Estimates, from a fitted model

Columns: ML-estimated thermal conductivity [W/mK]; ML-estimated average atomic volume [Å³]; ML-estimated highest zone-centre phonon frequency [THz]; ML-estimated modulus of rigidity [GPa]; ML-estimated Debye temperature [K]
Yb3Se5 [Pnma]: 1.3 24.4 5.43 25.7 210
CuAl1.982Cr0.018O4: 9 9.42 23.6 91 700
NiBS: 15 11.31 23.3 75 510
Na3YbS3: 2.2 22.4 9.09 20.4 290
K3Rb2Bi3Te7Se2: 0.48 37.2 5.58 9.8 130
SbPS3: 1.3 24.6 15.6 11.3 200
H4KS3: 1.6 18.36 75.6 4.50 200
Mn0.95Hf0.05As0.968: 6.6 17.03 7.55 40.8 300
Nb4GeTe4: 1.2 24.6 8.21 32.7 230
Ba2Ge0.82Si0.18: 0.50 38.8 5.40 11.7 160
Ba2HfCl8: 0.65 27.8 9.46 13.1 200
BaMnTe3: 0.66 32.0 5.78 16.6 170
MgSiN2Yb0.02O0.0282I0.0018: 19 10.78 30.0 107 860
TmMgAs3Ge: 2.3 23.1 8.89 32.4 280
Nd9Nb4I3O22: 1.5 15.99 24.2 46.9 330
Pt0.1Cu0.9O: 4.3 10.53 17.8 38.7 340